ML-r²SCAN+rVV10 gives the Pt(001)/MoB(112) interface (remark: this method failed a lab check) a work of separation of 4.70 J/m².
ML-r²SCAN+rVV10 predicts that NiAl(110) on LiNbO3(11−20) (lithium niobate structure) (remark: this method failed a lab check) has a work of separation of 1.09 J/m².
ML-r²SCAN+rVV10 predicts that Al3Sc(111) on In2O3(110) (bixbyite structure) (remark: this method failed a lab check) has a work of separation of 1.97 J/m².
ML-r²SCAN+rVV10 predicts that Pt3Sn(111) on ZnF2(100) (rutile structure) (remark: this method failed a lab check) has a work of separation of 0.49 J/m².
ML-r²SCAN+rVV10 gives the CuZn(110)/C-terminated WC(0001) interface (remark: this method failed a lab check) a work of separation of 4.28 J/m².
ML-r²SCAN+rVV10 gives the Pb(111)/YF3(001) interface (remark: this method failed a lab check) a work of separation of 0.39 J/m².
ML-r²SCAN+rVV10 gives the Mg(0001)/Li2O(110) interface (remark: this method failed a lab check) a work of separation of 0.80 J/m².
ML-r²SCAN+rVV10 predicts that the CuZn(110)/Ta2C(01−12) interface (remark: this method failed a lab check) has a work of separation of 3.26 J/m².
ML-r²SCAN+rVV10 predicts that the AgMg(110)/Sr-terminated SrSnO3(010) interface (remark: this method failed a lab check) has a work of separation of 0.84 J/m².
ML-r²SCAN+rVV10 predicts that the TiN(001)/CoSi(110) interface (remark: this method failed a lab check) has a work of separation of 1.66 J/m².
ML-r²SCAN+rVV10 predicts that Ag(001) on Pd2Si(0001) (Fe2P structure) (remark: this method failed a lab check) has a work of separation of 2.27 J/m².
ML-r²SCAN+rVV10 predicts that the Y(0001)/tungsten carbide-type TaN(10−10) interface (remark: this method failed a lab check) has a work of separation of 3.21 J/m².
ML-r²SCAN+rVV10 predicts that the Cu3Au(111)/Ti2N(111) interface (remark: this method failed a lab check) has a work of separation of 2.71 J/m².
ML-r²SCAN+rVV10 gives the Fe(110)/C-terminated W2C(110) interface (remark: this method failed a lab check) a work of separation of 3.91 J/m².
ML-r²SCAN+rVV10 gives the Ba(110)/Nb-terminated NbB2(0001) interface (remark: this method failed a lab check) a work of separation of 1.98 J/m².
ML-r²SCAN+rVV10 predicts that the In(101)/NiSi(210) interface (remark: this method failed a lab check) has a work of separation of 1.82 J/m².